ML-HSE06 predicts that BiCoRuO6 [P312] has an estimated band gap of 0.00 eV. ML-HSE06 predicts that Sn2Pb2O7 [C2, #5] has an estimated band gap of 1.79 eV. ML-DD-r2SCANH with spin-orbit coupling predicts that Th2InGaO8 [C2/m, #12] has an estimated band gap of 4.85 eV. ML-DD-r2SCANH with spin-orbit coupling gives M'-holmium tantalate (remark: 4f levels left out) an estimated band gap of 6.62 eV. ML-HSE06 gives NaBiSeO4(SO4) [I-4, #82] an estimated band gap of 4.97 eV. ML-HSE06 predicts that Gd2LuTiO5N [Cmc21, #36] has an estimated band gap of 4.19 eV. ML-HSE06 gives Y3MnGaS7 [P63] an estimated band gap of 2.84 eV. ML-HSE06 gives SrHfTeO6 [I-43m] an estimated band gap of 4.73 eV. ML-HSE06 gives Sr2MgSeS [C2/c, #15] an estimated band gap of 0.09 eV. ML-HSE06 predicts that AgCd2AlS4 [P-6m2] has an estimated band gap of 1.65 eV. ML-HSE06 predicts that K2MnCr2O8·2H2O [P-1, #2] has an estimated band gap of 2.59 eV. ML-HSE06 predicts that Cu2MgTe3 [P21/m, #11] has an estimated band gap of 0.00 eV. ML-HSE06 gives LiHfSnS4 [Imma] an estimated band gap of 0.00 eV. ML-DD-r2SCANH gives BeGeN2 [Pna21, #33] an estimated band gap of 5.84 eV. ML-HSEsol gives Cd4CaO5 [R3m, #160] an estimated band gap of 1.44 eV. ML-HSEsol predicts that Pb2SiBr [R-3m, #166] has an estimated band gap of 0.00 eV.